{"compound": "Hf2Al4H35C7N7", "space_group": "P-1", "method": "ML-r²SCAN+rVV10", "hole mass [m₀]": 9.1}
{"compound": "Al2SiO5", "space_group": "P-1", "system": "Ti on Al's site", "method": "ML-DFT-HSE06", "remark": "further charges may be stable", "(0/-) charge transition level above the VBM [eV]": 6.10}
{"compound": "Hf-Pd-Ir-Sc compound HfPd4IrSc2", "space_group": "R-3m", "method": "ML-DFT-r2SCAN", "bulk modulus B0 [GPa]": 161}
{"compound": "a-Ga0.27Ge0.08Si0.06Se0.59", "method": "an ML model of a learned potential", "ρ [g/cm3]": 4.32}